Rough figures, taken from calculations and perturbed at random

[approximate HSE06] zinc-blende SiC, C_Si-C_Si pair: reaction energy gain for C_Si(0) + C_Si(0) → C_Si–C_Si(0) = 0.42 eV
[approximate HSE06] Hf0.5Zr0.5O2 in hafnia's polar orthorhombic form, with Hf and Zr in alternate (001) planes, C on O's site next to Ta on Hf's site (remark: the host may rearrange around C_O–Ta_Hf(+7); C_O–Ta_Hf(+7) may not be converged): transition level below conduction band (+7/+3) = 2.56 eV
[approximate HSE06] m-HfO2, nearest-neighbor pair of a La atom occupying a Hf site and C substituting for O: binding energy of the 0 complex = 0.96 eV